Machine-learning estimates for possibly hypothetical materials (not calculations):

Calculations on LiSrHfSbO<sub>6</sub> [#131] with ML-DFT-HSE06 yield a static dielectric constant κ of 24.2.
Calculations on amorphous 49.1SiO<sub>2</sub>-17Ta<sub>2</sub>O<sub>5</sub>-33.9MgO (mol%) with ML-DFT-r2SCAN (remark: a learned potential made the glass) yield an estimated band gap including tail states of 3.95 eV.
With ML-r2SCAN+rVV10, we obtain for Pmc21 AlInN2(010) [wurtzite (10-10)] on Pmn21 Cu2MgSiSe4(010) (remark: this method failed a lab check) an interface separation energy of 1.00 J m-2.
With ML-DFT-r2SCAN, we obtain for NaNi<sub>3</sub>AsO<sub>6</sub> [#167] a B<sub>0</sub> of 152 GPa.
Calculations on Sr<sub>2</sub>Sn<sub>2</sub>N [#11] with ML-DFT-HSE06 yield an estimated electronic band gap of 0.00 eV.
Calculations on amorphous Fe<sub>66</sub>P<sub>27</sub>Cr<sub>7</sub> with ML-DFT-r2SCAN (remark: a learned potential made the glass; the modulus is about 15% above a fully relaxed glass's) yield an E of 149 GPa.
With ML-r2SCAN+rVV10, we obtain for amorphous yttrium hafnium aluminum oxynitride (Hf/(Y+Hf+Al) = 0.31, Al/(Y+Hf+Al) = 0.24, N/(N+O) = 0.19) (remark: a learned potential made the glass) an E of 129 GPa.
Calculations on the (20-1) surface of Cu3C2 [C2/m] with ML-DFT-r2SCAN yield a surface energy per unit area of 0.93 J m-2.
Calculations on tetragonal ordered CdTe₀.₂₅Se₀.₂₅S₀.₅ [I4̄2m, No. 121] with ML-r2SCAN+rVV10 yield a heat of formation of -0.68 eV atom⁻¹.
With ML-DFT-r2SCAN, we obtain for Fe2CoRh8 [C2/m] a plasma energy ħω_p of 3.22 eV.
With ML-DFT-r2SCAN, we obtain for the (101) surface of YSnSe [I4/mmm] a workfunction of 4.46 eV.
Calculations on Cr(110) on Pb-terminated PbTiO<sub>3</sub>(100) with ML-r2SCAN+rVV10 (remark: this method failed a lab check) yield a work of interfacial separation per unit area of 1.25 J m-2.
Calculations on a (010)-oriented Ca<sub>6</sub>La<sub>4</sub>Ag<sub>5</sub>Pd<sub>8</sub> surface [#65] with ML-RPBE yield a DFT (RPBE) adsorption energy for S* of -2.15 eV.
With ML-DFT-r2SCAN, we obtain for Ba3CdIrO6 [C2/c] a heat of formation of -2.15 eV atom⁻¹.
With ML-DFT-r2SCAN, we obtain for a (001)-oriented Tc<sub>5</sub>BeSb<sub>2</sub> surface [#140] a workfunction of 4.30 eV.
Calculations on Ba<sub>9</sub>Sc<sub>5</sub>Al<sub>3</sub>Si<sub>3</sub>SnS<sub>29</sub> [#2] with ML-DFT-r2SCAN yield a modulus of rigidity of 24.7 GPa.
With ML-DFT-r2SCAN, we obtain for Hf4Ag3 [I4/mmm] a plasma energy ħω_p of 3.68 eV.
With ML-r2SCAN+rVV10, we obtain for amorphous Ga<sub>13</sub>Ge<sub>13</sub>S<sub>63</sub>Se<sub>11</sub> (remark: a learned potential made the glass) a formation energy E<sub>f</sub> of -0.27 eV atom⁻¹.
Calculations on YInS<sub>3</sub> [#62] with ML-DFT-HSE06 yield an electronic contribution to the dielectric constant of 6.89.
With ML-DFT-HSE06, we obtain for interstitial beryllium (Be<sub>i</sub>) in BeO [#186] (remark: further charges may be stable) an ε(+/0) − E<sub>v</sub> of 6.79 eV.
With an ML model of the study of adsorption in HSE06+D4 (starting from r2SCAN's structures), we obtain for a (20-1)-oriented CaLaNiGeIr surface [#12] a HCOO adsorption energy (HSE06+D4) of -3.52 eV.
Calculations on amorphous Al<sub>0.69</sub>Si<sub>0.31</sub>O<sub>1.045</sub>N<sub>0.406</sub> with ML-DFT-r2SCAN (remark: a learned potential made the glass) yield an energy of formation of -2.47 eV atom⁻¹.
With ML-HSE06+D3, we obtain for LiCaP [#62] a heat of formation of -1.17 eV atom⁻¹.
With ML-DFT-r2SCAN, we obtain for Ca<sub>2</sub>La<sub>2</sub>CoTe<sub>2</sub>O<sub>12</sub> [#148] a heat of formation of -2.43 eV atom⁻¹.
With ML-DFT-r2SCAN, we obtain for a (001)-oriented Y<sub>2</sub>AgGa<sub>2</sub> surface [#12] a surface energy per unit area of 1.20 J m-2.
Calculations on a stack of two Cr<sub>3</sub>S<sub>4</sub> monolayers with ML-r2SCAN+rVV10 (remark: this method failed a lab check) yield a separation work of 0.366 J m-2.
Calculations on CuBC4N4 [P-43m] with ML-DFT-r2SCAN yield a modulus of rigidity of 6.7 GPa.
With ML-DFT-r2SCAN, we obtain for Cs<sub>8</sub>SrGa<sub>12</sub>Rh [#129] a room-temperature resistivity of 114 micro-ohm cm.
Calculations on amorphous Nb<sub>2</sub>O<sub>5</sub> deposited on MoTe<sub>2</sub> monolayer with ML-r2SCAN with hybrid band edges (remark: a learned potential made the glass; this method failed a lab check) yield a band offset CBM(Nb<sub>2</sub>O<sub>5</sub>) − CBM(MoTe<sub>2</sub>) of -0.29 eV.
Calculations on K2UNpS6 [P21/c] with ML-r2SCAN+rVV10 yield a B<sub>0</sub> of 46.2 GPa.
Calculations on Ga<sub>2</sub>Ti<sub>8</sub>GeO<sub>21</sub> [#44] with ML-DFT-r2SCAN yield an electron effective mass m* of 2.69 mₑ.
Calculations on Pb<sub>2</sub>SnS<sub>4</sub> [#40] with ML-r2SCAN+rVV10 (remark: without LO-TO splitting) yield a maximum zone-center phonon frequency (no LO-TO splitting) of 341 1/cm.